Output of a DFT surrogate for materials that may not exist (not calculations)

formula & functional & remark & change in threshold voltage [V] \\
\hline
amorphous SiO$_2$/HfO$_2$ stack with an oxide layer whose cations are 75% cerium and 25% tellurium & ML-r2SCAN & a learned potential made the glass; this method failed a lab check; the HfO2 is largely crystalline & -0.560 \\
amorphous SiO$_2$/HfO$_2$ stack with an oxide layer whose cations are 75% calcium and 25% boron & ML-r2SCAN & a learned potential made the glass; this method failed a lab check; the HfO2 is largely crystalline & -0.719 \\
amorphous SiO$_2$/HfO$_2$ stack with an oxide layer whose cations are 75% dysprosium and 25% ytterbium & ML-r2SCAN & a learned potential made the glass; this method failed a lab check; the HfO2 is largely crystalline & -0.368 \\
amorphous SiO$_2$/HfO$_2$ stack with an oxide layer whose cations are 50% dysprosium and 50% technetium & ML-r2SCAN & a learned potential made the glass; this method failed a lab check; the HfO2 is largely crystalline & -0.288 \\